Surrogate-model predictions

crystal	functional	remark	work of separation [J/m²]
Fd-3m ScNi2(110) on Pbcn MgNb2O6(010)	estimated r²SCAN+rVV10	this method failed a lab check: work of separation	2.1
Pd3Sn(111)/Nb2AlC(0001) junction	estimated r²SCAN+rVV10	-	4.2